# Neural-network predictions for known or invented materials

formula & space group & functional & remark & highest zone-center phonon frequency [cm⁻¹] \\
\hline
Ca$_3$MoO$_6$ & P2$_1$/c & ML-r2SCANh & without LO-TO splitting & 796 \\
MgIn$_{19}$ & P4/mmm & ML-DFT (r2SCAN) & without LO-TO splitting & 159 \\
Y$_2$Sc$_2$Ni$_4$B$_4$Ru & P4$_2$/mmc & ML-DFT (r2SCAN) & without LO-TO splitting & 670 \\
Ba$_3$Sr$_5$Y$_2$O$_{11}$ & Cmcm & ML-r2SCAN+rVV10 & without LO-TO splitting & 560 \\
Lu$_2$Cu$_3$GaO$_6$ & P6$_3$/mcm & ML-r2SCAN+U & without LO-TO splitting & 752 \\
MnLa3(PO4)6 & R3 & ML-DFT (r2SCAN) & without LO-TO splitting & 1119 \\
Zr$_3$PdSe$_8$ & P$\bar{1}$ & ML-DFT (r2SCAN) & without LO-TO splitting & 259 \\
AgCuAl2Te4 & I-42m & ML-r2SCAN+rVV10 & without LO-TO splitting & 340 \\
YDyO$_3$ & P6$_3$cm & ML-DFT (r2SCAN) & without LO-TO splitting & 631 \\
Ca$_3$As$_2$S$_6$ & P$\bar{1}$ & ML-r2SCAN+rVV10 & without LO-TO splitting & 384 \\
CoTaO₄ & Pnc2, #30 & ML-DFT (r2SCAN) & without LO-TO splitting & 846 \\
La(SeO$_3$)F & P2$_1$/m & ML-DFT (r2SCAN) & without LO-TO splitting & 854 \\
SrIn$_2$P$_2$ & P6$_3$/mmc & ML-DFT (r2SCAN) & without LO-TO splitting & 282 \\
Cs$_4$La$_3$YS$_8$ & R$\bar{3}$m & ML-r2SCAN+rVV10 & without LO-TO splitting & 275 \\
CoTeO4 & P21/c & ML-r2SCAN+U & without LO-TO splitting & 771 \\
CaCdBe$_2$F$_8$ & I$\bar{4}$m2 & ML-DFT (r2SCAN) & without LO-TO splitting & 839 \\
CaPt$_2$ & Imma & ML-DFT (r2SCAN) & without LO-TO splitting & 231 \\
Ag$_2$MnMgS$_4$ & I$\bar{4}$ & ML-DFT (r2SCAN) & without LO-TO splitting & 352 \\
LiTiO$_2$ & Fddd & ML-r2SCAN+U & without LO-TO splitting & 621 \\
BeHgSi2P4 & I-4 & ML-r2SCANh & without LO-TO splitting & 552 \\
BeSnBiF9 & P3m1 & ML-DFT (r2SCAN) & without LO-TO splitting & 803 \\
CsTi$_2$Cl$_7$ & P2/c & ML-r2SCAN+U+rVV10 & without LO-TO splitting & 382 \\
Cd2La2O5 & Pnma & ML-DFT (r2SCAN) & without LO-TO splitting & 570 \\
AcScGa$_2$O$_6$ & R$\bar{3}$ & ML-DFT (r2SCAN) & without LO-TO splitting & 676 \\
C$_4$H$_8$N$_2$GeO$_2$ & C2/c & ML-r2SCAN+rVV10 & without LO-TO splitting & 3223 \\
CaSbSe & P2$_1$3 & ML-DFT (r2SCAN) & without LO-TO splitting & 198 \\
Y$_5$W$_2$O$_{12}$ & Pmn2$_1$ & ML-r2SCAN+U & without LO-TO splitting & 803 \\
Mg$_2$CdSe$_3$ & Cc & ML-r2SCAN+rVV10 & without LO-TO splitting & 299 \\
ZnMnSe$_2$ & R3m & ML-DFT (r2SCAN) & without LO-TO splitting & 234 \\
BaBi$_2$O$_4$ & Cmcm & ML-DFT (r2SCAN) & without LO-TO splitting & 540 \\
PN & P$\bar{6}$2m & ML-r2SCAN+U & without LO-TO splitting & 1173 \\
Cs$_2$NiTe$_2$ & Cmmm & ML-DFT (r2SCAN) & without LO-TO splitting & 239 \\